Surrogate-model predictions

[ML-predicted HSE06] alpha-Al2O3 (R-3c), Li_Al-P_O pair: binding energy of the complex formed via Li_Al(0) + P_O(+3) → Li_Al–P_O(+3) = 5.57 eV
[surrogate HSE06] wurtzite ZnO, nearest-neighbor pair of phosphorus at a zinc site and nitrogen on the oxygen site: energy lowering upon pairing, N_O(-1) + P_Zn(+3) → N_O–P_Zn(+2) = 2.59 eV
[ML-predicted HSE06] o-HfO2 (Pca21), vacancy left by a missing O atom with K substituting for Hf as its nearest neighbour: binding energy (positive if they attract) (between neutral defects) = 7.14 eV
[ML-HSE06] SiGe, ordered as zinc blende (the real alloy is random), Ag in place of one Ge atom next to C at a Si site (remark: shallow levels aren't counted): transition level above valence band (-1/-2) = 0.94 eV
[estimated HSE06] BN (F-43m), complex of arsenic on the boron site and an Y_B substitution: fixed-charge binding energy (q = 0) = 0.36 eV
[ML-predicted HSE06] wurtzite AlN, nearest-neighbour pair of one As atom in place of a host N atom and Br on the N sublattice (remark: shallow levels aren't counted): transition level above valence band (+3/+2) = 0.55 eV
[ML-estimated HSE06] crystalline InGaZnO4, with Ga and Zn ordered in rows, P on the In site paired with Sb replacing a Ga atom: energy lowering upon pairing, P_In(+2) + Sb_Ga(+2) → P_In–Sb_Ga(+4) = -0.86 eV
[estimated HSE06] zinc-blende GaAs (F-43m), first-neighbour pair formed by Zr on the Ga sublattice and one Cu atom in an interstitial position: binding energy for all-neutral constituents = 0.69 eV